At the ML-r²SCAN level, V<sub>2</sub>Rb<sub>2</sub>K<sub>3</sub>Sb<sub>3</sub>O<sub>15</sub> (space group P-1) shows an ε<sub>s</sub> of 9.1.
According to ML-r²SCAN, NaCuSO<sub>4</sub>F (space group C2/c) has a hole eff. mass of 10.1 m_e.
At the ML-HSE level, Mo<sub>3</sub>Na<sub>2</sub>K<sub>4</sub>O<sub>12</sub> (space group Pmc2<sub>1</sub>) shows a high-frequency dielectric constant of 2.54.
According to ML-r²SCAN, Pt3V on amorphous HfO2 with 7 O/nm² between them (remark: a learned potential made the glass) has an unrelaxed work of separation of 2.93 J m-2.
According to ML-r²SCAN, the (110) surface plane of Pt<sub>2</sub>Ir<sub>3</sub>P<sub>2</sub> (space group P4/nmm) has an E<sub>surf</sub> of 1.65 J m-2.
At the ML-r²SCAN level, a neutral O vacancy defect (Va<sub>O</sub>) in calcium pyrovanadate (space group P-1) (oxygen chemical potential at its upper limit) shows an E<sub>form</sub> of 4.17 eV.
At the ML-r²SCAN level, the (111) surface plane of Ge<sub>2</sub>Ta<sub>3</sub>Te<sub>5</sub> (space group Pm-3m) shows a vacuum work function of 4.61 eV.
According to ML-r²SCAN, V/Fe site exchange in Fe<sub>2</sub>V (space group I4/mmm) (charge: 0) has a total energy change on exchanging the positions of two nearby atoms of 0.16 eV.
At the ML-r²SCAN level, Nb<sub>2</sub>PrRbO<sub>7</sub> (space group Imma) shows an ε<sub>s</sub> of 67.
At the ML-r2SCAN+rVV10 level, the SnSe monolayer/NbSe<sub>2</sub> interface shows an unrelaxed work of separation W<sub>sep</sub> of 0.44 J m-2.
According to ML-r2SCAN+rVV10, the (103) surface plane of Ga<sub>8</sub>PtMg<sub>2</sub> (space group P4/mmm) has a vacuum work function of 4.16 eV.
At the ML-r²SCAN level, a neutral O vacancy defect (Vac<sub>O</sub>) in Te<sub>3</sub>Ir<sub>4</sub>O<sub>14</sub> (space group R-3m) (oxygen chemical potential at its upper limit) shows an E<sub>form</sub> of 2.24 eV.
According to ML-HSE, Sr2IrF8 (space group C2/m) has an estimated band gap of 2.37 eV.
At the ML-r2SCAN+rVV10 level, SnGa<sub>4</sub>Zn (space group P-1) shows an estimated band gap of 0.00 eV.
At the ML-r²SCAN level, Pb2BiNbO6 (space group C2/c) shows an electronic part of the relative permittivity at the r²SCAN level of 5.89.
At the ML-r2SCAN+rVV10 level, the (110) surface of LaBiO2Te (space group Cmcm) shows an ionisation energy of 4.52 eV.